Surrogate-model predictions

1. baddeleyite-type hafnium oxide, complex of a Si-on-Hf substitution and a vanadium interstitial defect: estimated HSE (remark: shallow levels aren't counted) (+/0) CTL above the VBM 3.95 eV
2. ZB gallium arsenide, N_As-Ta_Ga associate: ML-estimated HSE (remark: shallow levels aren't counted) (2+/+) CTL above the VBM 0.37 eV